Surrogate-model predictions

| compound | method | remark | result |
|---|---|---|---|
| Pm-3m VIr3(110) on Pnma Ca2GeO4(010) | surrogate r2SCAN+rVV10 | this method failed a lab check: work of separation | work of interfacial separation 1.73 J/m2 |
| NiSi (111) [Pnma] covered by Pt (111) [Fm3̄m] | surrogate r2SCAN+rVV10 | - | work of interfacial separation 4.57 J/m2 |
| SrBiO₃ (010) [P2₁/c] covered by LaYO₃ (001) [Pnma] | surrogate r2SCAN+rVV10 | - | work of interfacial separation 2.11 J/m2 |
| P21/c Pd7Se2(001) on Pnma LaScO3(100) | surrogate r2SCAN+rVV10 | this method failed a lab check: work of separation | work of interfacial separation 1.25 J/m2 |
| P-6m2 TaN(11-20) on P63/mcm Hf5Si3(0001) | surrogate r2SCAN+rVV10 | - | work of interfacial separation 3.9 J/m2 |
| Pm-3m HfRu(100) on Fd-3m LuIr2(111) | surrogate r2SCAN+rVV10 | - | work of interfacial separation 5.12 J/m2 |
| Al (111)/LaInO₃ (001) interface | surrogate r2SCAN+rVV10 | this method failed a lab check: a work of adhesion's change between two substrates | work of separation (WoS) 1.73 J/m2 |
| P63/mmc Tc(10-10) on Pnma ZrGe(110) | surrogate r2SCAN+rVV10 | - | work of interfacial separation 3.67 J/m2 |
| Ti₄O₅ (101) [I4/m] covered by Ag (100) [Fm3̄m] | surrogate r2SCAN+rVV10 | - | work of interfacial separation 2.2 J/m2 |
| CaGeN₂ (100) [I4̄2d] covered by CaO₂H₂ (0001) [P3̄m1] | surrogate r2SCAN+rVV10 | - | work of interfacial separation 0.9 J/m2 |
| ZrOS (100) [P2₁3] covered by ZrCl₂ (0001) [R3m] | surrogate r2SCAN+rVV10 | - | work of interfacial separation 0.29 J/m2 |
| F-43m CdTe(111)B on P-3m1 Mg3Sb2(10-11) | surrogate r2SCAN+rVV10 | - | work of interfacial separation 0.79 J/m2 |
| LaLuO₃ (100) [Pnma] covered by LaScO₃ (001) [Pnma] | surrogate r2SCAN+rVV10 | - | work of interfacial separation 2.69 J/m2 |
| Ir₃Si₄ (100) [Pnma] covered by TiC (100) [Fm3̄m] | surrogate r2SCAN+rVV10 | - | work of interfacial separation 3.16 J/m2 |
| Pt (111)/LiYF₄ (112) interface | surrogate r2SCAN+rVV10 | this method failed a lab check: a work of adhesion's change between two substrates | work of separation (WoS) 0.52 J/m2 |
| Au (100) [Fm3̄m] covered by Hf₂Ge (211) [I4/mcm] | surrogate r2SCAN+rVV10 | - | work of interfacial separation 3.3 J/m2 |
| Pmc21 ScAlN2(110) [wurtzite (10-10)] on P3121 BeF2(10-10) | surrogate r2SCAN+rVV10 | - | work of interfacial separation 1.9 J/m2 |
| CoGe₂ (110) [Cmce] covered by Au (100) [Fm3̄m] | surrogate r2SCAN+rVV10 | - | work of interfacial separation 2.72 J/m2 |
| Pm-3m HoHg(111) on R-3m B6O(10-11) | surrogate r2SCAN+rVV10 | this method failed a lab check: work of separation | work of interfacial separation 3.51 J/m2 |
| Gd₃BiO₃ (100) [C2/m] covered by Ta (110) [Im3̄m] | surrogate r2SCAN+rVV10 | this method failed a lab check: work of separation | work of interfacial separation 2.83 J/m2 |
| CsF (100) [Fm3̄m] covered by InN (112̄0) [P6₃mc] | surrogate r2SCAN+rVV10 | - | work of interfacial separation 0.83 J/m2 |
| I-42m V3S(110) on Fm-3m BaTe(100) | surrogate r2SCAN+rVV10 | this method failed a lab check: work of separation | work of interfacial separation 0.87 J/m2 |
| MgF₂ (100) [P4₂/mnm] covered by YVO₄ (110) [I4₁/amd] | surrogate r2SCAN+rVV10 | - | work of interfacial separation 0.84 J/m2 |
| PdS₂ (001) [Pbca] covered by NdB₃O₆ (101̄) [C2/c] | surrogate r2SCAN+rVV10 | - | work of interfacial separation 0.37 J/m2 |